# Values estimated by a neural network for possibly hypothetical materials (not simulated directly)

ML-DFT (r2SCAN) predicts that CsCu3TiS4 (space group P21/m) has an electronic part of the relative permittivity at the r²SCAN level of 5.68.
ML-DFT (r2SCAN) predicts that La2Au3Ge (space group Fmmm) has a formation energy per atom of -0.90 eV/atom.